| compound | method | remark | work of separation W$_{sep}$ [J/m²] |
|---|---|---|---|
| Pd$_7$Se$_2$(001)/TaBO$_4$(110) junction | ML-r2SCAN+rVV10 | this method failed a lab check | 0.82 |
| Hf$_3$AlN(001)/Cu(111) junction, coincidence cell 2 | ML-r2SCAN+rVV10 | this method failed a lab check | 3.31 |
| LiZnP(110)/SrF$_2$(110) junction | ML-r2SCAN+rVV10 | this method failed a lab check | 0.92 |
| Pm(0001)/PtGe(011) junction | ML-r2SCAN+rVV10 | this method failed a lab check | 3.16 |
| LaCuO$_3$(01-12)/PbTe(110) junction, coincidence cell 3 | ML-r2SCAN+rVV10 | this method failed a lab check | 1.72 |
| NbIr(101)/trigonal SiO$_2$(10-11) junction, coincidence cell 2 | ML-r2SCAN+rVV10 | this method failed a lab check | 2.90 |
| MgIn$_2$S$_4$(100)/HoAuSn(110) junction | ML-r2SCAN+rVV10 | this method failed a lab check | 1.59 |
| Li$_2$S(110)/BiAlO$_3$(11-20) junction | ML-r2SCAN+rVV10 | this method failed a lab check | 1.56 |
| P4/nmm PrOBr(001) on Pm-3m Ca3BiN(110) | ML-r2SCAN+rVV10 | this method failed a lab check | 0.29 |
| CsF(100)/Sb$_2$Te(0001) junction | ML-r2SCAN+rVV10 | this method failed a lab check | 0.22 |
| AlInP$_2$(100) [zincblende (110)]/ZnTe(110) junction | ML-r2SCAN+rVV10 | this method failed a lab check | 1.17 |
| Cu(111)/Hf(0001) junction | ML-r2SCAN+rVV10 | this method failed a lab check | 3.95 |
| I4/mmm Ba2ZrO4(001) on P-6m2 TaN(10-11), fit 3 | ML-r2SCAN+rVV10 | this method failed a lab check | 2.21 |
| CrN(100)/BaMg$_2$Sb$_2$(10-11) junction | ML-r2SCAN+rVV10 | this method failed a lab check | 0.87 |
| tetragonal HfO$_2$(100)/HfPdSn(110) junction, coincidence cell 2 | ML-r2SCAN+rVV10 | this method failed a lab check | 2.11 |
| Fd-3m Lu2Sn2O7(110) on Fd-3m Ge(100) | ML-r2SCAN+rVV10 | this method failed a lab check | 1.16 |
| monoclinic Ga$_2$O$_3$(100)/Ba$_2$Bi$_2$O$_5$(100) junction | ML-r2SCAN+rVV10 | this method failed a lab check | 0.68 |
| P4mm PbTiO3(100) on Fd-3m ZnGa2O4(100), fit 2 | ML-r2SCAN+rVV10 | this method failed a lab check | 1.95 |
| Immm Nb3B4(001) on P6/mmm SrAg5(0001) | ML-r2SCAN+rVV10 | this method failed a lab check | 2.64 |
| Fd-3m Si(100) on Fm-3m Mg2Ge(110) | ML-r2SCAN+rVV10 | this method failed a lab check | 1.62 |
| Cu(110)/AgBr(100) junction | ML-r2SCAN+rVV10 | this method failed a lab check | 1.37 |
| Pm-3m VRh3(110) on P4/nmm Ba2OTe(001), fit 2 | ML-r2SCAN+rVV10 | this method failed a lab check | 1.34 |
| Ge(100)/CuInS$_2$(101) junction | ML-r2SCAN+rVV10 | this method failed a lab check | 1.18 |
| SiC(110) [F-43m]/ZnTe(110) junction | ML-r2SCAN+rVV10 | this method failed a lab check | 1.20 |